Crystal  Symmetry  Case  Theory  Remark  Result
crystalline HfV on amorphous HfSiO4 with 4.5 O/nm² between them  -  -  ML-DFT-r2SCAN  a learned potential made the glass; this method failed a lab check  eWF 3.88 eV
Zr3ScP  Cmcm  neutral P vacancy, P-rich  ML-DFT-r2SCAN  -  defect formation enthalpy ΔHf 4.66 eV
(001) ordered MgTe0.75Se0.25 surface  Pmm2  -  ML-r2SCAN+rVV10  -  surface energy σ 0.57 J/m^2
Al7CrO12  R-3  -  ML-DFT-r2SCAN  -  mean κ_lat at 300 K with no phonon–isotope scattering (r2SCAN phonon BTE) 23.3 W/mK
In2Co2Si3  P3  -  ML-DFT-HSE06  -  predicted band gap 0.00 eV
SiGe3  P-4m2  Ge migration by the vacancy mechanism, path: the easiest  ML-r2SCAN on a learned potential's paths  -  migration barrier 0.45 eV
Pnma NdScO3(001) on F-43m InP(100), fit 4  -  -  ML-r2SCAN+rVV10 with HSE06 band edges  4f levels left out  valence band offset (NdScO3 relative to InP) -2.40 eV
Ta3Rh3GaGe  Ia-3  -  ML-r2SCAN, quasi-harmonic to first order  -  αV/3 at 300 K (r2SCAN) 7.9 ppm/K
Sn11SrCa4O16  Pm  -  ML-r2SCAN, without spin-orbit coupling, over all directions  -  CBM effective mass 0.77 m0
ZnYAsO  P4/nmm  substitutional lithium impurity at the zinc site  ML-DFT-HSE06  further charges may be stable  E(0/1−) - E_VBM 0.00 eV
amorphous K–B–Si–P–O (14.9 at.% K, 13.6 at.% B, 10.6 at.% Si, 3.4 at.% P and 57.5 at.% O)  -  -  ML-DFT-r2SCAN  a learned potential made the glass  total dielectric constant (electronic + ionic) 5.53
WIr on α-Ga2O3(0001)  -  -  ML-r2SCAN with HSE06 band edges  this method failed a lab check  electron barrier height 0.98 eV